| Formula | Functional | Remark | Schottky barrier height for electrons [eV] |
|---|---|---|---|
| MoP on AlP(001) | ML-r2SCAN with HSE06 band edges | this method failed a lab check | 0.70 |